# Neural-network predictions for materials that may not exist (not simulated directly)

ML-r2SCAN run on Na3AlS3 (P21/c) finished: estimated gap slope with log volume = -4.38 eV
ML-r2SCAN run on O1 Sc2 Se2 (Pnma) finished: estimated gap slope with log volume = 2.24 eV
ML-r2SCAN run on B3 Cl1 O9 Pd5 (P1̄) finished: estimated gap slope with log volume = -1.86 eV
ML-r2SCAN+U run on Sr3La10Mn6B3CO33 (P21) finished: estimated gap slope with log volume = 0.88 eV
ML-r2SCAN run on magnesium titanium nitride MgTiN₂ (I4̄2d) finished: estimated gap slope with log volume = 0.20 eV
ML-r2SCAN+rVV10 run on CuYF5 (C2/c) finished: estimated gap slope with log volume = 0.87 eV
ML-r2SCAN run on O5 Sb3 (Cc) finished: estimated gap slope with log volume = 0.41 eV
ML-r2SCAN+U run on Al3 O9 Sc1 Sr3 (R3̄) finished: estimated gap slope with log volume = -4.96 eV
ML-r2SCAN+rVV10 run on F6 Ge1 Hg2 (R3m) finished: estimated gap slope with log volume = 0.67 eV
ML-r2SCAN run on B3 Bi2 Fe1 Ni3 O12 (Ccc2) finished: estimated gap slope with log volume = 1.37 eV
ML-r2SCAN run on Ag2 K2 S4 Si1 (Fddd) finished: estimated gap slope with log volume = -1.17 eV
ML-r2SCAN run on ScK2AlS6 (C2/c) finished: estimated gap slope with log volume = -0.18 eV
ML-r2SCAN run on Al1 As1 Ge4 Mn6 O18 (P2₁/c) finished: estimated gap slope with log volume = -0.51 eV
ML-r2SCAN+U run on NiInAlO4 (P2221) finished: estimated gap slope with log volume = -3.33 eV
ML-r2SCAN+rVV10 run on barium gadolinium cadmium oxide Ba₄Gd₂Cd₃O₁₀ (Cmc2₁) finished: estimated gap slope with log volume = -0.29 eV
ML-r2SCAN run on magnesium hafnium fluoride MgHfF₆ (Fm3̄m) finished: estimated gap slope with log volume = -3.04 eV